Compound & Symmetry & Case & Method & Remark & Result \\
\hline
junction between LaYO3 and PbHfO3 on Ca0.5Pb0.5HfO3(001) & - & - & an ML model of a dielectric-dependent hybrid with spin–orbit coupling & this method failed a lab check & barrier height for electrons going from LaYO3 to PbHfO3 -2.8 eV \\
Pr-Ni-Ga-Al compound PrNiGaAl3 & P-6m2 & - & ML-r2SCAN meta-GGA & - & resistivity ρ at 300 K 21 μΩ cm \\
LaNb7O19 & P-6c2 & - & ML-r2SCAN meta-GGA & - & direction-averaged phonon thermal conductivity of the isotopically pure crystal at 300 K from the Boltzmann transport equation with r2SCAN 1.7 W/(m K) \\
Nb2NiP & P21/m & (001) surface & ML-r2SCAN meta-GGA & - & electron work function 3.3 eV \\
glassy Sn–P–O (29.9 at.% Sn, 3 at.% P and 67.2 at.% O) & - & - & ML-r²SCAN+rVV10 & a learned potential made the glass & density ρ 6.1 g/cc \\
Sr2GeZn & P63/mmc & (10-10)-oriented surface & ML-r²SCAN+rVV10 & - & electron work function 2.5 eV \\
Ba4I7At & P3m1 & - & ML-r²SCAN+rVV10 & - & hole effective mass 2.0 m_0 \\
IrO2 (110) (P42/mnm) grown on ZnAl2S4 (100) (Fd-3m) & - & - & ML-r²SCAN+rVV10 & this method failed a lab check & W_sep 1.7 J/m^2 \\